ML estimates (not calculations).

Calculations on YSi(111) on top of CdZnTe2(100) [zincblende (110)] with ML-r²SCAN+rVV10 with HSE06 band edges (remark: this method failed a lab check) yield an electron injection barrier of 0.5 eV.
With ML-r²SCAN+rVV10 with HSE06 band edges, we obtain for Zr2InN(0001) on top of CaSe(100) (remark: this method failed a lab check) an electron injection barrier of 0.1 eV.
With ML-r²SCAN+rVV10 with HSE06 band edges, we obtain for Rh(111) on top of Ba2ZnO3(001) (remark: this method failed a lab check) an electron injection barrier of 2.1 eV.
Calculations on Os(10-10) on top of CaCO3(10-14) with ML-r²SCAN+rVV10 with HSE06 band edges (remark: this method failed a lab check) yield an electron injection barrier of 3.6 eV.
Calculations on TiAl(110) on top of SnS2(0001) with ML-r²SCAN+rVV10 with HSE06 band edges (remark: this method failed a lab check) yield an electron injection barrier of 0.6 eV.
Calculations on Pd13Te3(100) on top of CuGaTe2(110) with ML-r²SCAN+rVV10 with HSE06 band edges (remark: this method failed a lab check) yield an electron injection barrier of 0.8 eV.
With ML-r²SCAN+rVV10 with HSE06 band edges, we obtain for Pd2B(101) on top of MgCN2(01-12) (remark: this method failed a lab check) an electron injection barrier of 2.9 eV.
With ML-r²SCAN+rVV10 with HSE06 band edges, we obtain for NbP(101) on top of SrBi2Ta2O9(100) (remark: this method failed a lab check) an electron injection barrier of 0.7 eV.
With ML-r²SCAN+rVV10 with HSE06 band edges, we obtain for Co2MnGe(110) on top of PbZrO3(001) (remark: this method failed a lab check) an electron injection barrier of 1.1 eV.
Calculations on HoAs(100) on top of MgGeO3(110), fit 2 with ML-r²SCAN+rVV10 with HSE06 band edges (remark: this method failed a lab check; 4f levels left out) yield an electron injection barrier of 0.3 eV.
With ML-r²SCAN+rVV10 with HSE06 band edges, we obtain for Pt(110) on top of Na3AgO2(001) (remark: this method failed a lab check) an electron injection barrier of 1.3 eV.
Calculations on Pmmn Ag3Sn(100) on P42/mnm TiO2(100), fit 2 with ML-r²SCAN+rVV10 with HSE06 band edges (remark: this method failed a lab check) yield an electron injection barrier of 0.4 eV.
Calculations on Hf3Si2(110) on top of LiOH(001) with ML-r²SCAN+rVV10 with HSE06 band edges (remark: this method failed a lab check) yield an electron injection barrier of 0.9 eV.
With ML-r²SCAN+rVV10 with HSE06 band edges, we obtain for Fm-3m HoAs(100) on I41/a SrMoO4(101) (remark: this method failed a lab check; 4f levels left out) an electron injection barrier of 0.7 eV.
With ML-r²SCAN+rVV10 with HSE06 band edges, we obtain for P4/mmm FePd(101) on Pnma YAlO3(110) (remark: this method failed a lab check) an electron injection barrier of 3.3 eV.
Calculations on PdTe(10-11) on top of TmOI(001) with ML-r²SCAN+rVV10 with HSE06 band edges (remark: this method failed a lab check; 4f levels left out) yield an electron injection barrier of 1.9 eV.